Machine-learning estimates, not calculations

ZrN(100)/TmOI(001) by ML-predicted r²SCAN+rVV10 (remark: this method failed a lab check: work of separation) => work of separation 0.81 J/m²
P21/c Pt5Se4(001) on P63/mmc Ta2AlC(0001) by ML-predicted r²SCAN+rVV10 => work of separation 3.12 J/m²
TlErS2(0001)/MgBr2(0001) by ML-predicted r²SCAN+rVV10 => work of separation 0.17 J/m²
NbAs(103)/NiSi2(111) by ML-predicted r²SCAN+rVV10 => work of separation 1.54 J/m²